Estimated by a model fitted to DFT

Crystal  Theory  Remark  Work of separation [J/m²]
Pm-3m PaIr3(100) on Fm-3m Rh(100)  ML-predicted r2SCAN+rVV10  -  5.03
rhombohedral Ca₂AsI (0001) grown on orthorhombic thallium fluoride (100)  ML-predicted r2SCAN+rVV10  -  0.17
Pm-3m MgPd(100) on P63/mmc Hf2S(0001)  ML-predicted r2SCAN+rVV10  -  4.21
orthorhombic silver(III) oxide (110) grown on trigonal magnesium iodide (0001)  ML-predicted r2SCAN+rVV10  -  0.4
cubic perovskite potassium magnesium hydride (100) grown on cubic gallium phosphide (100)  ML-predicted r2SCAN+rVV10  -  0.98
monoclinic dicopper tin trisulfide (010) grown on cubic copper(I) bromide (110)  ML-predicted r2SCAN+rVV10  -  0.84
cubic niobium-germanium (110) grown on cubic vanadium dihydride (111)  ML-predicted r2SCAN+rVV10  -  3.28
cubic cesium bromide (110) grown on half-Heusler TmNiSb (100)  ML-predicted r2SCAN+rVV10  -  0.67
tetragonal tin (101) grown on cubic zinc gallate (111)  ML-predicted r2SCAN+rVV10  this method failed a lab check: work of separation  1.98
bct protactinium (101) grown on orthorhombic Sr₃As₄ (110)  ML-predicted r2SCAN+rVV10  this method failed a lab check: work of separation  2.67
hexagonal Zr₅Al₃C (101̄1) grown on hexagonal Sc₅Ge₃ (101̄1)  ML-predicted r2SCAN+rVV10  -  3.23
P63/mmc Tm(0001) on Pm-3n Cr3Si(100)  ML-predicted r2SCAN+rVV10  -  3.69
body-centered cubic molybdenum (100) grown on cubic germanium (110)  ML-predicted r2SCAN+rVV10  this method failed a lab check: work of separation  3.71
hexagonal niobium disilicide (0001) grown on rhombohedral PtTe (0001)  ML-predicted r2SCAN+rVV10  -  1.39
Pnma IrGe(101) on I4/m Ga2Te5(100)  ML-predicted r2SCAN+rVV10  this method failed a lab check: work of separation  1.06
cubic calcium oxide (100) grown on tetragonal boron arsenate (100)  ML-predicted r2SCAN+rVV10  -  0.5
antimony (0001) on rhombohedral perovskite-type lanthanum aluminate (112̄0)  ML-predicted r2SCAN+rVV10  this method failed a lab check: a work of adhesion's change between two substrates  0.38
cubic LuRh₂ (100) grown on tetragonal tungsten trioxide (001)  ML-predicted r2SCAN+rVV10  this method failed a lab check: work of separation  2.9
P63/mmc La(0001) on P-3m1 MgI2(0001)  ML-predicted r2SCAN+rVV10  this method failed a lab check: work of separation  0.33
trigonal AgScSe₂ (101̄0) grown on orthorhombic antiperovskite Ca₃AsN (100)  ML-predicted r2SCAN+rVV10  -  0.78
Al(111) on Ti5Si3(10−10) (Mn5Si3 structure)  ML-predicted r2SCAN+rVV10  this method has passed no lab check, and failed one on pairs that react  2.81
P-6m2 ZrTe(11-20) on R-3 BaSnF6(11-20)  ML-predicted r2SCAN+rVV10  this method failed a lab check: work of separation  1.06
I4/mmm Sr4As2O(001) on F-43m AgI(110)  ML-predicted r2SCAN+rVV10  -  0.86
orthorhombic chromium monoboride (010) grown on monoclinic CaGa₄O₇ (100)  ML-predicted r2SCAN+rVV10  this method failed a lab check: work of separation  2.61